Surrogate-model predictions

Task: estimate the ML-HSE06 result for a Ge-on-Ga substitution adjacent to a Fe-on-Ga substitution in CuAu-I ordered In₀.₅Ga₀.₅As (compositionally ordered alloy) (remark: shallow levels aren't counted).
Answer: (+/0) defect level above the top of the valence band 0.09 eV

Q: What does ML-predicted HSE06 give for Y on Si's site next to interstitial Cu in alpha-quartz SiO2 (P3221) (remark: shallow levels aren't counted)?
A: The (2+/+) defect level above the top of the valence band is 0.36 eV.

Q: What does ML-HSE06 give for Na in an interstitial position adjacent to a vacant Al site in AlN (remark: shallow levels aren't counted)?
A: The (+/0) defect level above the top of the valence band is 1.07 eV.

Task: estimate the estimated HSE06 result for a vacant O site adjacent to an Ag-on-In substitution in bixbyite In₂O₃ (remark: shallow levels aren't counted).
Answer: (+/0) defect level above the top of the valence band 0.77 eV

Task: estimate the ML-HSE06 result for a Zr-on-Mg substitution adjacent to a Cd-on-Mg substitution in MgO (remark: shallow levels aren't counted).
Answer: (2+/+) defect level above the top of the valence band 4.71 eV

Task: estimate the ML-HSE06 result for K in an interstitial position adjacent to a N-on-O substitution in monoclinic ZrO₂ (remark: shallow levels aren't counted).
Answer: (5+/3+) defect level above the top of the valence band 1.44 eV

Task: estimate the ML-predicted HSE06 result for a Br-on-O substitution adjacent to an Al-on-Zr substitution in ordered Hf₀.₅Zr₀.₅O₂ (Pc, No. 7) (compositionally ordered alloy) (remark: shallow levels aren't counted).
Answer: (3+/2+) defect level above the top of the valence band 0.66 eV

Q: What does estimated HSE06 give for a vacant Zn site adjacent to a Mo-on-Zn substitution in ZnSe (remark: shallow levels aren't counted)?
A: The (0/-) defect level above the top of the valence band is 1.3 eV.

Q: What does ML-estimated HSE06 give for Se on N's site next to interstitial Ga in wurtzite GaN (P63mc) (remark: shallow levels aren't counted)?
A: The (4+/2+) defect level above the top of the valence band is 1.5 eV.

Q: What does ML-predicted HSE06 give for vanadium in an interstitial position adjacent to Cr in an interstitial position in InP (remark: shallow levels aren't counted)?
A: The (3+/2+) defect level above the top of the valence band is 0.42 eV.

Task: estimate the ML-estimated HSE06 result for the As self-interstitial adjacent to a Na-on-Ga substitution in GaAs (remark: shallow levels aren't counted).
Answer: (0/-) defect level above the top of the valence band 0.62 eV

Q: What does estimated HSE06 give for Ti on Ge's site next to Y on Ge's site in α-quartz GeO2 (P3121) (remark: shallow levels aren't counted)?
A: The (+/0) defect level above the top of the valence band is 1.32 eV.

Q: What does estimated HSE06 give for a Si-on-Al substitution adjacent to a Si-on-Al substitution in α-Al₂O₃ (R-3c, No. 167) (remark: shallow levels aren't counted)?
A: The (0/2-) defect level above the top of the valence band is 6.9 eV.

Q: What does ML-HSE06 give for Nb on Zn's site next to Zn on In's site in InGaZnO4 (P2/m) (an ordered alloy) (remark: shallow levels aren't counted)?
A: The (2+/+) defect level above the top of the valence band is 2.46 eV.

Q: What does estimated HSE06 give for La on Be's site next to Si on Be's site in wurtzite BeO (P63mc) (remark: shallow levels aren't counted)?
A: The (3+/+) defect level above the top of the valence band is 5.56 eV.

Q: What does estimated HSE06 give for an Y-on-Si substitution adjacent to a P-on-N substitution in beta-Si₃N₄ (remark: shallow levels aren't counted)?
A: The (0/-) defect level above the top of the valence band is 2.21 eV.

Q: What does ML-HSE06 give for P on Hf's site next to interstitial Fe in monoclinic HfO2 (P21/c) (remark: shallow levels aren't counted)?
A: The (+/0) defect level above the top of the valence band is 3.83 eV.

Task: estimate the ML-estimated HSE06 result for B on Si's site next to F on C's site in 4H-SiC (P63mc) (remark: shallow levels aren't counted).
Answer: (2+/+) defect level above the top of the valence band 1.81 eV

Task: estimate the estimated HSE06 result for a vacant Ti site adjacent to a Zn-on-Ti substitution in anatase TiO₂ (remark: shallow levels aren't counted).
Answer: (2-/6-) defect level above the top of the valence band 2.08 eV

Task: estimate the estimated HSE06 result for Be on Ga's site next to interstitial Co in beta-Ga2O3 (C2/m) (remark: shallow levels aren't counted).
Answer: (+/0) defect level above the top of the valence band 3.12 eV

Task: estimate the estimated HSE06 result for Li in an interstitial position adjacent to a Zr-on-Y substitution in bixbyite Y₂O₃ (remark: shallow levels aren't counted).
Answer: (+/0) defect level above the top of the valence band 4.87 eV

Q: What does ML-predicted HSE06 give for Ge on C's site next to Mn on C's site in C (Fd-3m) (remark: shallow levels aren't counted)?
A: The (2+/+) defect level above the top of the valence band is 0.83 eV.

Task: estimate the surrogate HSE06 result for P on Se's site next to Sr on W's site in 2H-WSe2 (P63/mmc) (remark: shallow levels aren't counted).
Answer: (-/2-) defect level above the top of the valence band 1.15 eV

Task: estimate the ML-HSE06 result for a Na-on-Al substitution adjacent to a Cl-on-O substitution in rhombohedral LaAlO₃ (R-3c, No. 167) (remark: shallow levels aren't counted).
Answer: (2+/+) defect level above the top of the valence band 0.33 eV